Predictions of a model fitted to DFT for materials that may not exist:

[ML-r2SCAN+rVV10] film of Rh (001) on O-terminated PtCoO₂ (011̄1) (remark: this method failed a lab check): work of separation W_sep = 2.87 J m-2
[ML-r2SCAN+rVV10] film of RuAl (110) on Sr-terminated SrMoO₃ (001) (remark: this method failed a lab check): work of separation W_sep = 1.35 J m-2
[ML-r2SCAN+rVV10] CuAu(101) on Sr-ended SrVO3(001) (cubic perovskite structure) (remark: this method failed a lab check): work of separation W_sep = 1.07 J m-2
[ML-r2SCAN+rVV10] film of NiAl (110) on corundum-structured In₂O₃ (112̄0) (remark: this method failed a lab check): work of separation W_sep = 1.98 J m-2